Surrogate-model predictions

estimated r²SCAN+rVV10 run on full-Heusler Co₂FeSi (110)/orthorhombic CaSnO₃ (001) interface (remark: this method failed a lab check: work of separation) finished: ideal work of separation (W_sep) = 2.33 J/m²
estimated r²SCAN+rVV10 run on P63mc PbI2(0001) on Pmc21 AlGaN2(010) [wurtzite (10-10)] finished: ideal work of separation (W_sep) = 0.33 J/m²
estimated r²SCAN+rVV10 run on Im-3m K(110) on P63/mmc Zr(10-10) finished: ideal work of separation (W_sep) = 0.9 J/m²
estimated r²SCAN+rVV10 run on P-3m1 Ni2In3(10-10) on P4/mmm NbRu(101) finished: ideal work of separation (W_sep) = 3.5 J/m²
estimated r²SCAN+rVV10 run on hexagonal Tc (10-11)/cementite-type Cr₃C (011) interface finished: ideal work of separation (W_sep) = 5.59 J/m²
estimated r²SCAN+rVV10 run on orthorhombic Ni₃B (011)/tetragonal Ca₃BN₃ (110) interface (remark: this method failed a lab check: work of separation) finished: ideal work of separation (W_sep) = 2.47 J/m²
estimated r²SCAN+rVV10 run on Cu3Au(111) on ZrO2(001) (tetragonal zirconia structure) (remark: this method failed a lab check: a work of adhesion's change between two substrates) finished: separation work = 0.83 J/m²
estimated r²SCAN+rVV10 run on orthorhombic CaH₂ (001)/trigonal La₂O₃ (01-11) interface finished: ideal work of separation (W_sep) = 0.89 J/m²
estimated r²SCAN+rVV10 run on hexagonal NbB₂ (10-11)/tetragonal V₃B₂ (100) interface finished: ideal work of separation (W_sep) = 4.39 J/m²
estimated r²SCAN+rVV10 run on Fd-3m MgSc2S4(100) on P21/m HfS3(001) finished: ideal work of separation (W_sep) = 0.14 J/m²
estimated r²SCAN+rVV10 run on tetragonal NbRu (101)/TiO₂ (101) (I4₁/amd) interface (remark: this method failed a lab check: work of separation) finished: ideal work of separation (W_sep) = 2.1 J/m²
estimated r²SCAN+rVV10 run on hexagonal NbN (10-10)/tetragonal RbAgO (110) interface (remark: this method failed a lab check: work of separation) finished: ideal work of separation (W_sep) = 0.54 J/m²
estimated r²SCAN+rVV10 run on tetragonal SrWO₄ (101)/trigonal CdAs₂O₆ (10-10) interface finished: ideal work of separation (W_sep) = 0.64 J/m²
estimated r²SCAN+rVV10 run on orthorhombic SrHfO₃ (001)/SiO₂ (100) (I-42d) interface finished: ideal work of separation (W_sep) = 2.17 J/m²
estimated r²SCAN+rVV10 run on tetragonal CoPt (101)/B1 TbTe (100) interface finished: ideal work of separation (W_sep) = 2.28 J/m²
estimated r²SCAN+rVV10 run on palmierite-type Ba₃V₂O₈ (0001)/tetragonal LaOF (100) interface finished: ideal work of separation (W_sep) = 0.71 J/m²
estimated r²SCAN+rVV10 run on monoclinic HfSe₃ (001)/monoclinic ZnSiO₃ (100) interface finished: ideal work of separation (W_sep) = 0.41 J/m²
estimated r²SCAN+rVV10 run on tetragonal Pt₂Si (100)/tetragonal ZnCN₂ (110) interface (remark: this method failed a lab check: work of separation) finished: ideal work of separation (W_sep) = 0.72 J/m²
estimated r²SCAN+rVV10 run on hexagonal TaS₂ (0001)/hexagonal Nb₃S₄ (11-20) interface finished: ideal work of separation (W_sep) = 0.52 J/m²
estimated r²SCAN+rVV10 run on orthorhombic Gd₃GaO₆ (110)/brownmillerite Ca₂Al₂O₅ (010) interface finished: ideal work of separation (W_sep) = 2.08 J/m²
estimated r²SCAN+rVV10 run on tetragonal Pd₄S (100)/tetragonal Mo₂N (101) interface finished: ideal work of separation (W_sep) = 4.87 J/m²
estimated r²SCAN+rVV10 run on tetragonal Nb₃B₂ (100)/hexagonal Tc (10-11) interface finished: ideal work of separation (W_sep) = 5.38 J/m²
estimated r²SCAN+rVV10 run on B2 HoHg (110)/tetragonal Ag₂BaGeS₄ (110) interface (remark: this method failed a lab check: work of separation) finished: ideal work of separation (W_sep) = 2.03 J/m²
estimated r²SCAN+rVV10 run on trigonal Co₂AlSi₂ (0001)/cubic HfRu (100) interface finished: ideal work of separation (W_sep) = 4.9 J/m²